Surrogate-model predictions for real and hypothetical materials

When S-site Br (BrS) in Ag3PS4 (silver tetrathiophosphate) in Pmn21 is calculated with ML-DFT-HSE06 (remark: further charges may be stable), the acceptor ionization energy (1−/0) is 1.33 eV.

When a (11-1)-oriented surface of As2P3Se9 in P21/c is calculated with an ML model of the study of adsorption in HSE06+D4 (starting from r²SCAN+rVV10's structures), the E_ads(H) from HSE06+D4 is 0.52 eV.

We ran ML-DFT-r2SCAN on largely disordered Cd3Al on amorphous ZrO2 with 4.5 O/nm² between them (remark: a learned potential made the glass) and found that its unrelaxed work of separation is 3.55 J/m^2.

We ran ML-DFT-r2SCAN on NiRh4Zn3 in Pmmm and found that its G is 82 GPa.

We ran ML-DFT-r2SCAN on amorphous AlLaBOx (Al:La:B = 74:20:6) (remark: a learned potential made the glass) and found that its DC dielectric constant is 11.6.

When P6/mmm YSi2(10-10) on F-43m HfPdSn(110) is calculated with ML-r²SCAN+rVV10 (remark: this method failed a lab check), the interfacial work of separation is 2.56 J/m^2.

We ran ML-DFT-r2SCAN on LiMgRuNb3N6 in C2 and found that its ΔE_f is -1.00 eV/atom.

We ran ML-DFT-HSE06 on S-site N (NS) in CuAl3P2S2 in P-4m2 (remark: further charges may be stable) and found that its acceptor ionization energy (1−/0) is 0.70 eV.

When a SmRh (110) [Pm-3m]/Te3O4 (100) [Pbam] stack is calculated with ML-r²SCAN+rVV10 with HSE06 band edges (remark: this method failed a lab check; 4f levels left out), the barrier height Φ_Bn is 0.54 eV.

We ran ML-HSE06+SOC on the junction between In0.1875Al0.1875Ga0.625As and In0.125Ga0.875As0.5625P0.4375 on InP(001) (remark: this method failed a lab check) and found that its conduction-band edge of In0.125Ga0.875As0.5625P0.4375 above that of In0.1875Al0.1875Ga0.625As is 0.07 eV.

We ran ML-r²SCAN+D4 on a (001)-oriented surface of AuTaSbS5 in Pm and found that its workfunction is 5.31 eV.

We ran ML-DFT-r2SCAN on Th2Al6Ge in Fm-3m and found that its estimated E_g is 0.00 eV.

When TaSe14S2 in Pc is calculated with ML-r²SCAN+rVV10, the G is 8.2 GPa.

When BiNiOSn in P4/nmm is calculated with ML-DFT-r2SCAN (remark: without LO-TO splitting), the highest Γ-point phonon frequency is 402 cm^-1.

We ran ML-r²SCAN+rVV10 on P63/mmc Ru(0001) on Fd-3m YPt2(110) (remark: this method failed a lab check) and found that its interfacial work of separation is 3.91 J/m^2.

We ran ML-r²SCAN+rVV10 on a (110)-oriented surface of TlGaO2 in C2 and found that its surface energy per unit area is 0.76 J/m^2.

When AgMnIrCl6 in P-31c is calculated with ML-r²SCAN+U and HSE06, the electronic dielectric constant is 3.81.

When interstitial Te (Te_{i}) diffusion in ZnTe (zinc telluride) in F-43m (path: the easiest) is calculated with ML-r²SCAN+rVV10 on a learned potential's paths, the E_mig is 0.07 eV.

We ran ML-DFT-r2SCAN on S dissolved in Pd at 800 K and found that its Gibbs free energy of grain boundary segregation is -1.04 eV.

When YSc7Zn4Si8 in P4/mbm is calculated with ML-DFT-r2SCAN, the estimated E_g is 0.00 eV.

We ran ML-r²SCAN+rVV10 on a (110)-oriented surface of PbInCl3 in Pnma (from the bulk band edges) and found that its ionization potential is 5.94 eV.

When the (010) surface of Ti3Sn7S20 in Cmmm is calculated with ML-r²SCAN+rVV10, the ionization potential is 6.54 eV.

We ran ML-HSEsol on Y4ScBSe9 in Cmc21 (remark: without LO-TO splitting) and found that its highest Γ-point phonon frequency is 574 cm^-1.

We ran ML-r²SCAN+rVV10 on a-Si₀.₃₀₄C₀.₆₉₆:H (21 at.% H, 1.889 g/cc) (remark: a learned potential made the glass) and found that its E is 110 GPa.